formula; symmetry; method; remark; predicted band gap [eV]
Sm2BiIrO8; P-1; ML-HSE06 hybrid DFT; 4f levels left out; 1.82